Q: What does ML-r2SCAN+rVV10 and r2SCAN give for BaAu2YTeS3 [No. 1]?
A: The maximum effective transverse piezoelectric stress constant of a clamped thin film is 0.59 C/m2.

Task: estimate the ML-r2SCAN result for La6Y6InNi2Ir7 [Pnma].
Answer: imaginary part of the interband dielectric function at 5 eV 7.98